Surrogate-model predictions

Q: What does ML-predicted HSE06 give for a Zn–Na defect pair (Zn_Zr–Na_Zr) in baddeleyite (zirconia) (remark: shallow levels aren't counted)?
A: The trap level Et − Ev (2-/3-) is 1.61 eV.

Task: estimate the ML-HSE06 result for a Li–Be defect pair (Li_i–Be_Al) in aluminum nitride.
Answer: E_bind (Be_Al^{×} + Li_i^{•} → (Be_Al-Li_i)^{•}, energy cost of separating the pair) 0.47 eV

Task: estimate the ML-HSE06 result for a Mn–F defect pair (Mn_i–F_O) in ordered Hf0.5Zr0.5O2 (space group Pc) (ordered alloy).
Answer: E_bind (F_O^{•} + Mn_i^{×} → (F_O-Mn_i)^{•}, energy cost of separating the pair) 0.12 eV

Task: estimate the ML-predicted HSE06 result for Ge on Si's site next to Zn on C's site in 4H-SiC (space group P63mc).
Answer: E_bind (Ge_Si^{×} + Zn_C^{••} → (Ge_Si-Zn_C)^{••}, energy cost of separating the pair) 0.16 eV

Q: What does estimated r²SCAN give for vanadium interstitial migration in bulk 2H-tungsten disulfide (space group P6_3/mmc) (2+ charge state)?
A: The migration barrier is 1.41 eV.

Q: What does ML-estimated HSE06 give for an As–Sn defect pair (As_i–Sn_Ga) in gallium arsenide?
A: The E_bind (neutral pair from neutral constituents, energy cost of separating the pair) is 0.91 eV.

Task: estimate the ML-estimated HSE06 result for a H–Ca defect pair (H_i–Ca_Ge) in rutile germanium dioxide.
Answer: E_bind (Ca_Ge^{×} + H_i^{•} → (Ca_Ge-H_i)^{•}, energy cost of separating the pair) 0.83 eV

Q: What does ML-predicted HSE06 give for W on In's site next to interstitial In in bixbyite In2O3 (space group Ia-3) (remark: shallow levels aren't counted)?
A: The trap level Et − Ev (6+/4+) is 1.59 eV.